Hf2Si(001) [I4/mcm]/AlPO4(0001) [P3121] Schottky contact | ML-r2SCAN+rVV10 with HSE06 band edges (remark: this method failed a lab check) | E_c − E_F at the interface: 2.3 eV
Sr2YLu3O8 (space group Cm) | ML-r²SCAN | static dielectric constant ε_0: 17
SrLiDyH3O5 (space group C2/m) | ML-r²SCAN (remark: without LO-TO splitting) | highest optical phonon frequency at Γ: 3775 1/cm
FrCeCuTe3 (francium cerium copper telluride) (space group Cmcm) | ML-HSE06 | electronic part of the relative permittivity (ε_el): 7.7
ZrC(100)–1L ZrNCl interface | ML-r2SCAN+rVV10 with HSE06 band edges (remark: this method failed a lab check) | E_c − E_F at the interface: 0.1 eV
Ca3Ta2O8 (calcium tantalum oxide) (space group I41/a) | ML-r²SCAN | r2SCAN-calculated ε_inf: 3.9
RhPd8Ag2 (space group C2/m) | ML-r²SCAN | plasma energy: 4.1 eV
MgS0.3125Se0.6875/Hg0.5Zn0.375Cd0.125Se on Zn0.375Cd0.625Se(001) | ML-HSE06+SOC (remark: this method failed a lab check) | conduction band discontinuity ΔE_c (positive if higher in the second layer): -1.6 eV
LuPS4 (space group P21/c), (001) surface | ML-r²SCAN | S adsorption energy (r2SCAN): 1.1 eV
Ga2Se3 (space group P61), Se migration by the interstitial mechanism, path: the easiest | ML-r2SCAN+rVV10 on a learned potential's paths | activation energy for migration: 0.3 eV
Bi3S4 (bismuth sulfide) (space group Cmmm) | ML-r²SCAN | electrical resistivity at 300 K: 76 μΩ-cm
P-6m2 WC(11-20) on P42/mnm MgF2(100) | ML-r2SCAN+rVV10 with HSE06 band edges (remark: this method failed a lab check) | E_c − E_F at the interface: 2.8 eV